A fitted model's guesses for real and hypothetical materials (not simulated directly).

With ML-r2SCAN+rVV10, we obtain for 1L-TiS₃ contacted by Zr(101̄0) an unrelaxed work of adhesion of 6.9 J m⁻². With ML-DFT-r2SCAN, we obtain for amorphous 63TiO₂·21.9Al₂O₃·15.1Ga₂O₃ (remark: a learned potential made the glass) a static k value of 17. Calculations on a neutral S vacancy in cubic IrAsS in P2₁3 (S-rich) with ML-r2SCANh yield an E_form of 4.3 eV. With ML-r2SCAN+rVV10, we obtain for amorphous Ag₇₅Ge₇As₅Sb₁₃ alloy (remark: a learned potential made the glass) a density of 8.6 g/cc. Calculations on a neutral Ti vacancy in triclinic HfTi₃O₈ in P1̄ (Ti-rich) with ML-DFT-r2SCAN yield an E_form of 13.4 eV. With ML-r2SCAN with HSE06's shift, we obtain for amorphous Ge49Sb29Te22 (remark: a learned potential made the glass; this method failed a lab check) a predicted E_Tauc of 0.3 eV. With ML-r2SCAN with HSE06 band edges, we obtain for Si(110) contacted by NbAu₂, with Sb segregated at the interface (remark: this method failed a lab check) a ΦBn of 0.4 eV. With ML-DFT-r2SCAN, we obtain for CaY2ZrPd12 in P4/mmm a predicted energy gap of 0.0 eV. With ML-RPBE, we obtain for a (100)-oriented tetragonal YNiSbO surface in P4/nmm a RPBE adsorption energy of H of -0.2 eV. Calculations on F on S's site in Ag2ZnGeS4 in I-4 (in the growth that favours it most) with ML-r2SCAN with HSE06 band edges (remark: further charges may be stable) yield a defect formation energy E^f for a mid-gap Fermi level of 1.1 eV. Calculations on CuGe4N6 in Pnnm with ML-r2SCAN and HSE06 yield a low-frequency dielectric constant of 10. Calculations on 1L-h-BN contacted by Bi(011̄2) with ML-r2SCAN+rVV10 with HSE06 band edges (remark: this method failed a lab check) yield a ΦBn of 2.9 eV. With ML-DFT-r2SCAN, we obtain for Mg2Sc20Al15Pd3 in R3 a predicted energy gap of 0.0 eV. With ML-DFT-r2SCAN, we obtain for tetragonal TaAlSi in P4/nmm a ΔHf of -0.3 eV/atom. Calculations on a (100)-oriented tetragonal MnPt₄Cu₄ surface in I4/mmm with ML-DFT-r2SCAN yield a surface formation energy of 1.9 J m⁻². Calculations on TaHf on amorphous ZrO2 with ML-DFT-r2SCAN (remark: a learned potential made the glass; this method failed a lab check) yield an effective work function (EWF) of 3.8 eV.